At the ML-r2SCAN with HSE06 band edges level, Ni_{Ge} in monoclinic Ge(SO3)2 (P21/c) (remark: further charges may be stable) shows an acceptor ionization energy (0/1-) of 2.3 eV.

According to ML-r2SCAN+rVV10, monoclinic La2ScCrSe6 (P21/c) has a predicted electronic band gap of 0.8 eV.

At the ML-r2SCAN+rVV10 level, a dilute Ga solute in rhombohedral Sb (R-3m) shows a solution energy referenced to the solute's elemental chemical potential of 0.2 eV.

According to ML-r2SCAN+rVV10, a (0001)-oriented surface of rhombohedral CsMg4P3 (R-3m) has an ionization energy of 1.6 eV.

At the ML-r2SCAN+rVV10 level, P63/mmc Nb2GaC(10-10) on top of Fd-3m Si(100) (remark: this method failed a lab check) shows a work of separation W_sep of 2.1 J/m².

According to ML-r²SCAN, amorphous Si52Zr42P6 oxide (remark: a learned potential made the glass) has a static dielectric constant ε_0 of 9.

At the ML-r2SCAN+rVV10 level, melt-quenched amorphous La0.5Hf0.44Ti0.06Ox (remark: a learned potential made the glass) shows an energy of formation of -3.7 eV/atom.

According to ML-r2SCAN+rVV10 with HSE06 band edges, P-3m1 La2O3(0001) grown on Cmme Pb2OClF(001) has a valence band offset of La2O3 with respect to Pb2OClF of 0.1 eV.

According to ML-r²SCAN, monoclinic BaSeO3 (P21/m) (remark: without LO-TO splitting) has a highest Γ-point phonon frequency of 801 cm⁻¹.

At the ML-RPBE level, the (0001) surface of SbTe (P-3m1) shows a RPBE-calculated oxygen adsorption energy ΔE_O* of 2.0 eV.

At the ML-r²SCAN level, a (010)-oriented surface of orthorhombic SrCuPtSn2 (Pmm2) shows a WF of 3.9 eV.

According to ML-r²SCAN, cubic Fe6Cu4Ag3Se6S9 (F-43m) has a plasma frequency of 1.5 eV.

At the ML-r2SCAN with HSE06 band edges level, Ca5Ge3 in contact with Si(100), with H segregation (remark: this method failed a lab check) shows an electron Schottky barrier of 0.5 eV.

According to ML-r²SCAN, MgZn6Ga2 (Immm) has a bulk modulus K of 68 GPa.

At the ML-r²SCAN level, monoclinic Pd2Rh3Ga5 (C2/c) shows a predicted electronic band gap of 0.0 eV.

According to ML-r2SCAN on a learned potential's paths, Rh migration by the interstitial mechanism in LaRhHg2 (Cmcm) (path: the easiest) has an E_m of 0.6 eV.

According to an ML model of the study of adsorption in HSE06+D4 (starting from r2SCAN's structures), a (0001)-oriented surface of trigonal Zr2InPbC (P-3m1) has a ΔE_N* (HSE06+D4) of 0.5 eV.

At the ML-r²SCAN level, orthorhombic SrLaZn10 (Pmmm) shows an elastic shear modulus of 41 GPa.

At the ML-HSE06 + SOC level, the In0.75Al0.25As/Hg0.0625Zn0.125Cd0.8125Se heterojunction, strained to InP (001) (remark: this method failed a lab check) shows a valence band offset of In0.75Al0.25As with respect to Hg0.0625Zn0.125Cd0.8125Se of 0.6 eV.

According to ML-r²SCAN, Pt3Tl on amorphous HfO2 (remark: a learned potential made the glass) has a work of adhesion W_ad for rigid separation of 0.8 J/m².

According to ML-r2SCAN and HSE06, tetragonal Cu2MnGeS4 (I-4) has an ε_inf of 6.9.

According to ML-r2SCAN+rVV10, P63mc AlN(10-10) on Pna21 CdP2(100) (remark: this method failed a lab check) has a work of separation W_sep of 1.2 J/m².

According to ML-r²SCAN, a dilute Ba solute in cubic Sn (Fd-3m) has a solution energy referenced to the solute's elemental chemical potential of 0.0 eV.

According to ML-r2SCAN with hybrid band edges, the a-Sm0.9La0.1O0.91N0.39/GaN interface (remark: a learned potential made the glass; this method failed a lab check; 4f levels left out) has a CBO (Sm0.9La0.1O0.91N0.39 minus GaN) of 0.6 eV.

At the ML-r2SCAN+U level, CoSb3(VO4)6 (P1) shows an E_form of -2.0 eV/atom.

According to ML-r²SCAN, NbRh in contact with CdS(10-10) has an interfacial energy of 0.4 J/m².

According to ML-r²SCAN, Yb3Ge5 in contact with InGaP2(110) has an interfacial energy of 0.0 J/m².

According to ML-r2SCAN+rVV10, I4/mcm Ta2Ni(211) on Pm-3m SrTiO3(110) (remark: this method failed a lab check) has a work of separation W_sep of 2.4 J/m².

At the ML-r²SCAN level, Ta8Ni3PdRu4 (P3m1) shows a predicted electronic band gap of 0.0 eV.

According to ML-r2SCAN with HSE06 band edges, V_{Si} in monoclinic Ho2Si2O7 (P21/c) (remark: further charges may be stable; 4f levels left out) has a (1+/0) defect level above the top of the valence band of 2.1 eV.

According to ML-r2SCAN with hybrid band edges, the a-Y0.9Zr0.1O1.55/GaN interface (remark: a learned potential made the glass; this method failed a lab check) has a CBO (Y0.9Zr0.1O1.55 minus GaN) of 1.4 eV.

According to ML-r2SCAN with HSE06 band edges, H_{i} in orthorhombic Mg2SnO4 (Cmc21) (in the growth that favours it most) (remark: further charges may be stable) has an energy of defect formation with the Fermi level at the gap centre of 0.0 eV.